ML estimates for materials that may not exist (not simulated directly)

[ML-r2SCAN+rVV10 with HSE06 band edges] Cu(001)/Mg-ended KMgF3(001) stack: barrier height ΦBn = 4.51 eV
[ML-r2SCAN+rVV10 with HSE06 band edges] Ir(001) on ZnF2(100) (rutile structure): barrier height ΦBn = 2.39 eV
[ML-r2SCAN+rVV10 with HSE06 band edges] Mo(110) on TiO2-ended BaTiO3(001) (cubic perovskite structure): barrier height ΦBn = -0.02 eV
[ML-r2SCAN+rVV10 with HSE06 band edges] Sr(111) on CaF2(111) (fluorite structure): barrier height ΦBn = 1.58 eV
[ML-r2SCAN+rVV10 with HSE06 band edges] Ba(110)/CeO2(110) stack: barrier height ΦBn = 0.59 eV
[ML-r2SCAN+rVV10 with HSE06 band edges] Ta(110)/HfSiO4(100) stack: barrier height ΦBn = 2.44 eV
[ML-r2SCAN+rVV10 with HSE06 band edges] Cu(001)/ZnTiO3(0001) stack: barrier height ΦBn = 1.83 eV
[ML-r2SCAN+rVV10 with HSE06 band edges] CuAu(101)/MgWO4(010) stack: barrier height ΦBn = 1.23 eV
[ML-r2SCAN+rVV10 with HSE06 band edges] Pd(111)/MgF2(101) stack: barrier height ΦBn = 3.94 eV
[ML-r2SCAN+rVV10 with HSE06 band edges] Al3Sc(111) on MgGa2O4(001) (spinel structure): barrier height ΦBn = 0.85 eV
[ML-r2SCAN+rVV10 with HSE06 band edges] Sn(100)/CaMoO4(112) stack: barrier height ΦBn = 0.67 eV
[ML-r2SCAN+rVV10 with HSE06 band edges] CuAu(101)/Sr-ended SrHfO3(010) stack: barrier height ΦBn = 3.04 eV
[ML-r2SCAN+rVV10 with HSE06 band edges] Rh(111)/SnO(001) stack: barrier height ΦBn = -0.06 eV
[ML-r2SCAN+rVV10 with HSE06 band edges] W(110) on LaInO3(100) (orthorhombic perovskite structure): barrier height ΦBn = 0.82 eV
[ML-r2SCAN+rVV10 with HSE06 band edges] Ru(0001) on BaSO4(001) (baryte structure): barrier height ΦBn = 3.98 eV
[ML-r2SCAN+rVV10 with HSE06 band edges] Ga(010)/BaSO4(100) stack: barrier height ΦBn = 3.21 eV
[ML-r2SCAN+rVV10 with HSE06 band edges] Cu(001) on ZrO2(111) (baddeleyite structure): barrier height ΦBn = 1.26 eV
[ML-r2SCAN+rVV10 with HSE06 band edges] Ir(111)/bixbyite-type In2O3(110) stack: barrier height ΦBn = 0.13 eV
[ML-r2SCAN+rVV10 with HSE06 band edges] NiAl(110)/NaF(001) stack: barrier height ΦBn = 3.32 eV
[ML-r2SCAN+rVV10 with HSE06 band edges] Pd(111)/diamond-type C(001) stack: barrier height ΦBn = 4.44 eV
[ML-r2SCAN+rVV10 with HSE06 band edges] Hf(0001) on C(001) (diamond structure): barrier height ΦBn = 4.09 eV
[ML-r2SCAN+rVV10 with HSE06 band edges] CuZn(110)/B2O3(01−11) stack: barrier height ΦBn = 3.25 eV
[ML-r2SCAN+rVV10 with HSE06 band edges] Zn(0001)/Sr-ended SrZrO3(101) stack: barrier height ΦBn = 1.76 eV
[ML-r2SCAN+rVV10 with HSE06 band edges] Ni(111)/NaCl(001) stack: barrier height ΦBn = 2.73 eV
[ML-r2SCAN+rVV10 with HSE06 band edges] Ni(001) on SrF2(110) (fluorite structure): barrier height ΦBn = 3.69 eV
[ML-r2SCAN+rVV10 with HSE06 band edges] RuAl(110) on YAlO3(010) (orthorhombic perovskite structure): barrier height ΦBn = 3.89 eV
[ML-r2SCAN+rVV10 with HSE06 band edges] V(110) on SrMoO4(001) (scheelite structure): barrier height ΦBn = 0.68 eV
[ML-r2SCAN+rVV10 with HSE06 band edges] CuZn(110)/CaTiO3(001) stack: barrier height ΦBn = 0.27 eV
[ML-r2SCAN+rVV10 with HSE06 band edges] Ti(0001)/Li3PO4(010) stack: barrier height ΦBn = 2.95 eV
[ML-r2SCAN+rVV10 with HSE06 band edges] Fe(110)/ZnWO4(010) stack: barrier height ΦBn = 0.44 eV
[ML-r2SCAN+rVV10 with HSE06 band edges] Ba(110)/AlN(11−20) stack: barrier height ΦBn = 2.27 eV
[ML-r2SCAN+rVV10 with HSE06 band edges] Sn(100) on Ta2O5(100) (B-type pentoxide structure): barrier height ΦBn = 0.47 eV